PtCu2Zn5 (space group I4/mmm)
functional: ML-DFT (r2SCAN)
unscreened plasma frequency: 7.70 eV

amorphous Si-Ca-O-N (cation ratio Si:Ca = 54:46, N/(N+O) = 0.32)
functional: ML-DFT (r2SCAN)
remark: a learned potential made the glass
static dielectric constant: 10.4

O4PuTl (space group P21/c)
functional: ML-DFT (r2SCAN)
mean linear CTE at room temperature: 11.1 ppm/K

weberite-type Ca2O7Sb2, substitutional lanthanum impurity at the calcium site (La_{Ca})
functional: ML-r2SCAN with HSE06 band edges
remark: further charges may be stable
(+1/0) defect level above the top of the valence band: 3.75 eV

AmBr6Cs2K (space group Fm-3m)
functional: ML-hybrid DFT (HSE06)
predicted Eg: 2.73 eV

BaIn2RhZn (space group P4/mmm)
functional: ML-DFT (r2SCAN)
bulk resistivity at room temperature: 51 μΩ cm

GaPrPt (space group Pnma)
functional: ML-DFT (r2SCAN)
formation energy per atom: -1.10 eV/atom

ordered Cs0.5Rb0.5SnP (space group Pmc21), substitutional silicon impurity at the phosphorus site (Si_{P}), at the chemical potential limit most favorable to the defect
functional: ML-r2SCAN with HSE06 band edges
remark: further charges may be stable
formation energy with the Fermi level at midgap: 1.10 eV

Al with Cd in solid solution (550 K)
functional: ML-DFT (r2SCAN)
intergranular segregation free energy: -0.38 eV

MoO8P2Ra (space group P-1)
functional: ML-r2SCAN+U
remark: without LO-TO splitting
maximum zone-center phonon frequency (no LO-TO splitting): 1175 1/cm

C24Ca24PdSe11 (space group Pmmm)
functional: ML-HSEsol
formation energy per atom: -0.82 eV/atom

amorphous Ta0.8Dy0.2O2.3/GaN gate stack
functional: ML-r2SCAN with hybrid band edges
remark: a learned potential made the glass; this method failed a lab check; 4f levels left out
electron barrier from GaN into Ta0.8Dy0.2O2.3: 1.43 eV

amorphous Sc54Si43Sr3 oxynitride with 20% N
functional: ML-DFT (r2SCAN)
remark: a learned potential made the glass
predicted electronic band gap taking tail states into account: 3.35 eV

Mn2FeZnN (space group F222), (012) surface
functional: ML-DFT (r2SCAN)
vacuum work function: 4.07 eV

TiZr2C (space group R-3m)
functional: ML-DFT (r2SCAN)
bulk modulus K: 120 GPa

Gd2O5Zr(101) (space group Pnma)
functional: ML-DFT (r2SCAN)
r2SCAN Ead(OH): 1.00 eV

As2O7Sn (space group P1)
functional: ML-DFT (r2SCAN)
predicted Eg: 3.23 eV

Ge–In0.375Ga0.625As0.3125P0.6875 heterointerface grown on GaAs(001)
functional: ML-HSE06 + SOC
remark: this method failed a lab check
hole barrier from Ge into In0.375Ga0.625As0.3125P0.6875: 0.79 eV

amorphous Lu0.7Si0.3O1.65/Ge gate stack
functional: ML-r2SCAN with hybrid band edges
remark: a learned potential made the glass; this method failed a lab check
electron barrier from Ge into Lu0.7Si0.3O1.65: 3.15 eV

B2CrHf(011) (space group Amm2)
functional: an ML model of the study of adsorption in HSE06 (starting from r2SCAN's structures)
oxygen adsorption energy calculated with the HSE06 hybrid functional: -2.40 eV

LaMg2Mn2Bi2 (space group P4/mmm)
functional: ML-DFT (r2SCAN)
predicted Eg: 0.00 eV

Zr5Si3 in contact with 4H-SiC(000-1)
functional: ML-r2SCAN with HSE06 band edges
remark: this method failed a lab check
Schottky barrier height for electrons: 1.17 eV

In0.3125Ga0.6875P–Al0.5625Ga0.4375Sb heterointerface grown on InP(001)
functional: ML-HSE06 + SOC
remark: this method failed a lab check
hole barrier from In0.3125Ga0.6875P into Al0.5625Ga0.4375Sb: -0.77 eV

Ga2InLa8 (space group C2/m)
functional: ML-DFT (r2SCAN)
bulk modulus K: 36.4 GPa

ScCo on InGaAs2(110)
functional: ML-DFT (r2SCAN)
specific interfacial energy: -0.21 J/m^2

film of AlPO4(10-10) on InP(111)B
functional: ML-r2SCAN+rVV10 with HSE06 band edges
hole barrier from AlPO4 into InP: -5.20 eV

amorphous ZrGeNbOx (Zr:Ge:Nb = 80:13:7)
functional: ML-r2SCAN with HSE06's shift
remark: a learned potential made the glass; this method failed a lab check
predicted Tauc gap: 4.75 eV

DyGe2HoO12Si2Zn (space group P-4m2)
functional: ML-DFT (r2SCAN)
hole effective mass mp*: 4.9 m_0

InP0.6875Sb0.3125–In0.3125Al0.6875P0.5625Sb0.4375 heterointerface grown on In0.75Al0.25As(001)
functional: ML-HSE06 + SOC
remark: this method failed a lab check
hole barrier from InP0.6875Sb0.3125 into In0.3125Al0.6875P0.5625Sb0.4375: 0.22 eV

Sc3Lu gate electrode on amorphous HfSiO4
functional: ML-DFT (r2SCAN)
remark: a learned potential made the glass
work of separation W_sep without relaxation: 3.72 J/m^2

Cu3Mg2Pt2Sr (space group P3)
functional: ML-DFT (r2SCAN)
predicted Eg: 0.00 eV

CdGa4N4O(100) (space group Imm2)
functional: ML-DFT (r2SCAN)
ionization energy: 5.54 eV